Rough figures, taken from calculations and perturbed at random.

Checked the approximate HSE06 binding energy E_b (isolated defects minus complex) for neutral pair from neutral constituents for Ga_Zn-Ga_Zn in monoclinic ZnGaInO4 (P2/m, an ordered alloy) and got -0.3 eV.
At the approximate HSE06 level, the 3D migration barrier for interstitial Na diffusion in rhombohedral TaLiO3 (R3c, rhombohedral, singly positive) is about 2.4 eV.
This section concerns F-43m AlP(110) on Pn-3m SiC2N4(110), whose valence band discontinuity ΔE_v (positive if higher in AlP) in approximate r2SCAN+rVV10 with HSE06 band edges is 0.85 eV.
For reference, the approximate r2SCAN metastable E(−2/−3) - E_VBM for Mg_Hf-V_O in orthorhombic HfO2 (Pca2_1) is about 5.09 eV.
If you need the hole injection barrier for Ge(001) with an AgZn overlayer (remark: this method failed its lab check), approximate r2SCAN with HSE06 band edges gives about -0.29 eV.
Checked the approximate HSE06 + spin-orbit coupling conduction band discontinuity ΔE_c (positive if higher in Al0.3125Ga0.6875P) for In0.0625Ga0.9375P/Al0.3125Ga0.6875P on Al0.75Ga0.25P(001) and got -0.13 eV.
The approximate HSE06 result for the 3D migration barrier of B-vacancy-assisted migration of B-site Ti in cubic BN (F-43m, zinc-blende, doubly negative) is 5.07 eV.
The approximate HSE06 prediction for the bulk-to-interface segregation energy ΔE_seg (Si0.75Ge0.25 bulk reference) of tellurium occupying germanium or silicon sites at the interface of silicon grown on (001)-oriented Si0.75Ge0.25 (1.66×10¹⁴ per cm²) (remark: the alloy is an ordered stand-in) is about -0.14 eV.
The approximate r2SCAN functional places the highest saddle-point energy for solute jumps for Zn-vacancy-assisted migration of Zn-site Na in hexagonal ZnO (P6_3mc, wurtzite, triply negative) (remark: The guest and the vacancy have formal charges of one sign, so they may repel, and be kept together only by the definition) at 0.30 eV.
The approximate HSE06 E_CBM - E(0/−1) for Nb_Zr-H_i in monoclinic ZrO2 is about 0.80 eV.
Estimated E_CBM - E(+1/−1) for N_O-Sn_Hf in baddeleyite-type HfO2 (approximate HSE06): 4.18 eV.
